the BaSO4(100)–In(101) interface was studied in ML-r²SCAN+rVV10 (remark: this method failed a lab check), where its Young contact angle θY equals 111 deg.
the YTaO4(−111)–CuPd(110) interface was studied in ML-r²SCAN+rVV10 (remark: this method failed a lab check), where its Young contact angle θY equals 119 deg.
the KCl(110)–Pd(111) interface was studied in ML-r²SCAN+rVV10 (remark: this method failed a lab check), where its Young contact angle θY equals 132 deg.
the MoB(110)–Zn(0001) interface was studied in ML-r²SCAN+rVV10 (remark: this method failed a lab check), where its Young contact angle θY equals 0 deg.
Ru(0001) on MgB2(10−11) (aluminium diboride structure) was studied in ML-r²SCAN+rVV10 (remark: this method failed a lab check), where its Young contact angle θY equals 78 deg.
the polar orthorhombic hafnia-structured ZrO2(100)–Al3Sc(111) interface was studied in ML-r²SCAN+rVV10 (remark: this method failed a lab check), where its Young contact angle θY equals 92 deg.
Cu(001) on LaOBr(001) (matlockite structure) was studied in ML-r²SCAN+rVV10 (remark: this method failed a lab check), where its Young contact angle θY equals 142 deg.
the Sr-terminated SrHfO3(101)–K(110) interface was studied in ML-r²SCAN+rVV10 (remark: this method failed a lab check), where its Young contact angle θY equals 0 deg.